Estimates for ideal, clean interfaces

formula  theory  remark  result
LaGa2(10-12) (P6/mmm) on TaB2(10-11) (P6/mmm)  ML-predicted r2SCAN+rVV10  -  interface separation energy 2 J/m2
LaTe(100) (Fm-3m) on Rh(111) (Fm-3m)  ML-predicted r2SCAN+rVV10  -  interface separation energy 2.65 J/m2
W(110) on top of GeO2(0001) (quartz structure)  ML-predicted r2SCAN+rVV10  this method failed a lab check: a work of adhesion's change between two substrates  work of interfacial separation per unit area 0.74 J/m2
Ta2N(10-10) (P-31m) on GaN(10-10) (P63mc)  ML-predicted r2SCAN+rVV10  this method failed a lab check: work of separation  interface separation energy 3.14 J/m2
Pm-3m CuAu3(111) on Pmc21 ScAlN2(100) [wurtzite (11-20)]  ML-predicted r2SCAN+rVV10  this method failed a lab check: work of separation  interface separation energy 1.67 J/m2
GeS(100) (Pnma) on C(111) (Fd-3m)  ML-predicted r2SCAN+rVV10  -  interface separation energy 2.71 J/m2
Mo3Ga(110) (Pm-3n) on LaOF(100) (P4/nmm)  ML-predicted r2SCAN+rVV10  this method failed a lab check: work of separation  interface separation energy 1.86 J/m2
Ti(10-11) (P63/mmc) on PbSe(100) (Fm-3m)  ML-predicted r2SCAN+rVV10  this method failed a lab check: work of separation  interface separation energy 2.72 J/m2